# Values estimated by a neural network

1. Se₁₃H₁₇NO (space group P2₁, #4): ML-r2SCAN+rVV10 hole mass 5.1 m_e
2. Cu₃Au(111) bonded to rock salt-structured potassium chloride (001): ML-r2SCAN+rVV10 with HSE06 band edges electron barrier 3.10 eV
3. orthorhombic platinum digermanide (110)/orthorhombic lanthanum scandate (100) Schottky contact: ML-r2SCAN+rVV10 with HSE06 band edges (remark: this method failed a lab check) electron barrier 2.36 eV
4. AgCu₃Ta₄F₂₄ (space group R-3, #148): ML-r2SCAN+rVV10 mean electron mass 7.2 electron masses
5. a-SiO₂/a-HfO₂ (oxide layer: 50% Ca + 50% Ta, 3.6×10¹⁴ cations/cm²): ML-r2SCAN (remark: a learned potential made the glass; this method failed a lab check; the HfO2 is largely crystalline) threshold shift -0.472 V
6. Pm-3m TiRu(100) on P41212 TeO2(101): ML-r2SCAN+rVV10 with HSE06 band edges (remark: this method failed a lab check) electron barrier 1.39 eV
7. two-layer Ca₂FeO₃Br: ML-r2SCAN+rVV10 (remark: this method failed a lab check) work of separation 0.308 J/m²
8. Tl₃S₂ (space group Pm, #6), Vac(S), under the most favorable growth conditions for the defect: ML-r2SCAN with HSE06 band edges (remark: further charges may be stable) formation energy with Fermi level in mid gap 0.45 eV
9. Fe₂BP₇F₂₄ (space group R3m, #160), (11-23) slab: ML-r2SCAN+rVV10 surface energy 0.11 J/m²
10. interface of InGaAs (50% In) with In₀.₂₅Al₀.₇₅As₀.₄₃₇₅Sb₀.₅₆₂₅, (001) orientation, at the in-plane lattice constant of InP: ML-HSE06 + spin-orbit coupling (remark: this method failed a lab check) hole barrier from the first layer into the second -0.24 eV
11. Al₃LaTe₆ (space group P4/ncc, #130): ML-r2SCAN+rVV10 (remark: without LO-TO splitting) top optical phonon 376 cm⁻¹
12. amorphous Y/B-doped SiO₂ (8 cation % Y and 5 cation % B): ML-r2SCAN with HSE06's shift (remark: a learned potential made the glass; this method failed a lab check) predicted Tauc gap 6.96 eV
13. amorphous La66B22Ca12 oxynitride with 16% N: ML-r2SCAN+rVV10 (remark: a learned potential made the glass) density 5.47 g/cm³
14. zirconium(0001) bonded to scheelite-structured barium tungstate (001): ML-r2SCAN+rVV10 (remark: this method failed a lab check) work of separation 1.77 J/m²
15. Ba24Nb15O60(SeO4) (space group R3m), (11-20) surface: ML-r2SCAN ionization potential 3.64 eV
16. amorphous arsenic-antimony-tellurium-selenium (28 at.% As, 39 at.% Sb, 6 at.% Te and 27 at.% Se): ML-r2SCAN with HSE06's shift (remark: a learned potential made the glass; this method failed a lab check) predicted Tauc gap 0.64 eV
17. two-layer CoNiTe₄: ML-r2SCAN+rVV10 (remark: this method failed a lab check) work of separation 0.713 J/m²
18. TlVO₉S₂ (space group I4₁/acd, #142): ML-PBE0 (remark: without LO-TO splitting) top optical phonon 1335 cm⁻¹
19. cubic zinc sulfide (110)/rhombohedral RbYS₂(10-11) interface: ML-r2SCAN+rVV10 with HSE06 band edges valence offset (film less substrate) -0.17 eV
20. I4/mmm Ba2ZrS4(001) on I-4 Cu2ZnSnS4(001): ML-r2SCAN+rVV10 (remark: this method failed a lab check) work of separation 0.90 J/m²
21. amorphous Zr-Ta-Nb-O (cation ratio Zr:Ta:Nb = 45:30:25): ML-r2SCAN (remark: a learned potential made the glass) static dielectric constant 21.7
22. Zn₆Te₂As₂Se₃O₄ (space group Cc, #9): ML-r2SCAN static permittivity 11.9
23. ScHf2 (space group C2/c), (11-2) surface: ML-r2SCAN work function 3.75 eV
24. Nb₃Ga/aluminum antimonide (110) stack: ML-r2SCAN interface energy 0.76 J/m²